Output of a DFT surrogate for known or invented materials.

At the ML-DFT-r2SCAN level, a Zr₂SbGa(001) slab (space group P2₁/m) shows a surface energy of 1.23 J/m².
At the ML-DFT-r2SCAN level, a Sc₂Cu₁₇(101̄7) slab (space group R3̄m) shows a surface energy of 1.59 J/m².
According to ML-DFT-r2SCAN, a RaCaGa₈IrRh(102) slab (space group Aea2) has a surface energy of 0.90 J/m².
According to ML-DFT-r2SCAN, a perovskite TlMnF₃(110) slab has a surface energy of 0.47 J/m².
At the ML-DFT-r2SCAN level, a Zr₂Ga(101̄1) slab (space group P6₃/mmc) shows a surface energy of 1.83 J/m².
At the ML-DFT-r2SCAN level, a HgNbO₃(2̄11) slab (space group P1̄) shows a surface energy of 0.47 J/m².
According to ML-DFT-r2SCAN, a Cu₂GeSe₃(111̄) slab (space group Cc) has a surface energy of 0.37 J/m².
At the ML-DFT-r2SCAN level, a C₂₄H₂₄Cl₂N₈O₄Pt(101̄) slab (space group P1̄) shows a surface energy of 0.07 J/m².
At the ML-r2SCAN+U level, a Mg₄W₂O₉(001) slab (space group C2/c) shows a surface energy of 1.23 J/m².
According to ML-DFT-r2SCAN, a RuIrSc₂(101) slab (space group P4/mmm) has a surface energy of 2.37 J/m².
At the ML-DFT-r2SCAN level, a LiAgHfTe₃(111̄) slab (space group P2₁/m) shows a surface energy of 0.26 J/m².
According to ML-DFT-r2SCAN, a CsErP₄O₁₂(102̄) slab (space group P2₁/c) has a surface energy of 0.53 J/m².